Estimates for ideal, clean interfaces

Within ML-predicted r2SCAN+rVV10, the CoSi(110) (P2₁3)/LaYO₃(001) (Pnma) interface (remark: this method failed a lab check: work of separation) is found to have a work per unit area to separate the interface into two free surfaces of 1.8 J/m2.
Within ML-predicted r2SCAN+rVV10, the PrPt₂(111) (Fd3̄m)/TiN(100) (Fm3̄m) interface is found to have a work per unit area to separate the interface into two free surfaces of 1.9 J/m2.
I4/mcm Co2B(110) on I4/mmm Li2CN2(101) was studied in ML-predicted r2SCAN+rVV10 (remark: this method failed a lab check: work of separation), where its work per unit area to separate the interface into two free surfaces equals 1 J/m2.
Within ML-predicted r2SCAN+rVV10, the MnPt(101) (P4/mmm)/BaMg₂Sb₂(101̄1) (P3̄m1) interface (remark: this method failed a lab check: work of separation) is found to have a work per unit area to separate the interface into two free surfaces of 1.4 J/m2.
Within ML-predicted r2SCAN+rVV10, the Ba₅Nb₄O₁₅(0001) (P3̄m1)/MgCl₂(0001) (P3̄m1) interface is found to have a work per unit area to separate the interface into two free surfaces of 0.3 J/m2.
the LuS(100) (Fm3̄m)/Nb₃Au(100) (Pm3̄n) interface was studied in ML-predicted r2SCAN+rVV10, where its work per unit area to separate the interface into two free surfaces equals 2.5 J/m2.
the RbCaF₃(100) (Pm3̄m)/NaTmS₂(101̄4) (R3̄m) interface was studied in ML-predicted r2SCAN+rVV10, where its work per unit area to separate the interface into two free surfaces equals 0.7 J/m2.
MoSi-terminated Mo₃Si(001) with a Pd(001) overlayer was studied in ML-predicted r2SCAN+rVV10 (remark: this method has passed no lab check, and failed one on pairs that react), where its reversible work per unit area to separate the interface into two free surfaces equals 4.4 J/m2.
the NiMnSb(110) (F4̄3m)/CoSi₂(110) (Fm3̄m) interface was studied in ML-predicted r2SCAN+rVV10, where its work per unit area to separate the interface into two free surfaces equals 2.8 J/m2.
the V₈N(100) (P4₂/mnm)/SrGa₄(112) (I4/mmm) interface was studied in ML-predicted r2SCAN+rVV10, where its work per unit area to separate the interface into two free surfaces equals 3.2 J/m2.
the ZnGa₂O₄(100) (Fd3̄m)/PrSF(001) (P4/nmm) interface was studied in ML-predicted r2SCAN+rVV10, where its work per unit area to separate the interface into two free surfaces equals 1.7 J/m2.
Within ML-predicted r2SCAN+rVV10, Pm-3m NdZn(111) on P63/mmc Sr(0001) is found to have a work per unit area to separate the interface into two free surfaces of 1.4 J/m2.
R-3m Bi3Se4(0001) on Pm-3n Nb3Te(111) was studied in ML-predicted r2SCAN+rVV10, where its work per unit area to separate the interface into two free surfaces equals 2.9 J/m2.
the PtSe₂(0001) (P3̄m1)/Nb₅Te₄(110) (I4/m) interface was studied in ML-predicted r2SCAN+rVV10, where its work per unit area to separate the interface into two free surfaces equals 0.4 J/m2.
Within ML-predicted r2SCAN+rVV10, the CdSe(0001)B (P6₃mc)/B(101̄1) (R3̄m) interface is found to have a work per unit area to separate the interface into two free surfaces of 2 J/m2.
Within ML-predicted r2SCAN+rVV10, Fm-3m K2S(110) on P42/mnm GeO2(100) is found to have a work per unit area to separate the interface into two free surfaces of 0.6 J/m2.
Within ML-predicted r2SCAN+rVV10, the Ti(0001) (P6₃/mmc)/CaSnF₆(011̄2) (R3̄) interface (remark: this method failed a lab check: work of separation) is found to have a work per unit area to separate the interface into two free surfaces of 3.8 J/m2.
Within ML-predicted r2SCAN+rVV10, the Nb₄O₅(100) (P4₂/nmc)/ZrIr₃(100) (Pm3̄m) interface is found to have a work per unit area to separate the interface into two free surfaces of 4.5 J/m2.
Within ML-predicted r2SCAN+rVV10, I4/mmm Pt2Si(101) on Cmcm CaSO4(001) (remark: this method failed a lab check: work of separation) is found to have a work per unit area to separate the interface into two free surfaces of 0.4 J/m2.
the PtSn(101̄1) (P6₃/mmc)/ZnGeAs₂(110) (I4̄2d) interface was studied in ML-predicted r2SCAN+rVV10 (remark: this method failed a lab check: work of separation), where its work per unit area to separate the interface into two free surfaces equals 1.7 J/m2.
the AlN(0001)A (P6₃mc)/CuAlSe₂(101) (I4̄2d) interface was studied in ML-predicted r2SCAN+rVV10, where its work per unit area to separate the interface into two free surfaces equals 1.3 J/m2.
Within ML-predicted r2SCAN+rVV10, I4/m Zr5Te4(110) on R-3m KLuS2(10-11) (remark: this method failed a lab check: work of separation) is found to have a work per unit area to separate the interface into two free surfaces of 0.6 J/m2.
the CaAg(010) (Cmcm)/YZn(110) (Pm3̄m) interface was studied in ML-predicted r2SCAN+rVV10, where its work per unit area to separate the interface into two free surfaces equals 1.5 J/m2.
Within ML-predicted r2SCAN+rVV10, the Zr₃Te(100) (I4̄)/AlP(110) (F4̄3m) interface (remark: this method failed a lab check: work of separation) is found to have a work per unit area to separate the interface into two free surfaces of 2.1 J/m2.
the Mg(0001) (P6₃/mmc)/ThS₂(001) (Pnma) interface was studied in ML-predicted r2SCAN+rVV10 (remark: this method failed a lab check: work of separation), where its work per unit area to separate the interface into two free surfaces equals 0.8 J/m2.
Within ML-predicted r2SCAN+rVV10, P63/mmc AuSn(10-10) on I4/mmm Y2BiO2(103) is found to have a work per unit area to separate the interface into two free surfaces of 0.9 J/m2.
Within ML-predicted r2SCAN+rVV10, Nb₂O₅(100) with a Nb(110) overlayer (remark: this method failed a lab check: a work of adhesion's change between two substrates) is found to have a reversible work per unit area to separate the interface into two free surfaces of 3 J/m2.
Within ML-predicted r2SCAN+rVV10, TiAl-terminated Ti₃AlN(001) with an Os(0001) overlayer (remark: this method has passed no lab check, and failed one on pairs that react) is found to have a reversible work per unit area to separate the interface into two free surfaces of 4.8 J/m2.
the TiRe(110) (Pm3̄m)/Ag(110) (Fm3̄m) interface was studied in ML-predicted r2SCAN+rVV10, where its work per unit area to separate the interface into two free surfaces equals 2.9 J/m2.
Fm-3m LaTe(100) on F-43m Li2AgSb(110) was studied in ML-predicted r2SCAN+rVV10 (remark: this method failed a lab check: work of separation), where its work per unit area to separate the interface into two free surfaces equals 0.8 J/m2.
Within ML-predicted r2SCAN+rVV10, the CoGa(110) (Pm3̄m)/Cu₃Au(100) (Pm3̄m) interface is found to have a work per unit area to separate the interface into two free surfaces of 3.3 J/m2.
Within ML-predicted r2SCAN+rVV10, the NbAu₂(112̄0) (P6/mmm)/PdCu₃(100) (Pm3̄m) interface is found to have a work per unit area to separate the interface into two free surfaces of 3.8 J/m2.